Calculated results with some random noise added

1. diamond cubic Si, Fᵢ-Hᵢ associate: approximate HSE06 binding energy for neutral pair from neutral constituents (positive = bound) 2.16 eV
2. orthorhombic HfO₂ (space group Pca2₁), N_{O}-Ti_{Hf} associate: approximate HSE06 binding energy for (N_{O}-Ti_{Hf}) (q = +1) from N_{O} (q = +1) + Ti_{Hf} (q = 0) (positive = bound) 0.86 eV
3. 4H-SiC (space group P63mc), P on Si's site next to Sc on Si's site: approximate HSE06 binding energy for EF at the VBM (positive = bound) 0.1 eV
4. θ-Al₂O₃ (space group C2/m), Sn diffusing interstitially, q=0: approximate r2SCAN ΔEm ([0 1 0] direction) 0.62 eV